# Estimates from a network trained on simulations for real and hypothetical materials

- 4H-SiC(0001̄) covered by VPd₂: ML-r²SCAN with HSE06 band edges (remark: this method failed a lab check) n-type SBH 1.2 eV
- B2 Co1 Mn1 O6 in C2/c, monoclinic, temperature: 300 K: ML-r²SCAN+U phonon thermal conductivity of the isotopically pure crystal 22 W m⁻¹ K⁻¹
- Ag2 Al1 Cs1 S2 Se2 in C2, monoclinic, selenium vacancy: ML-DD-RSH-CAM (remark: further charges may be stable) (0/-1) charge transition level above the VBM 1.7 eV
- In3 S10 Sc3 Sr1 in Ibam, orthorhombic: ML-HSE06 predicted energy gap 2.5 eV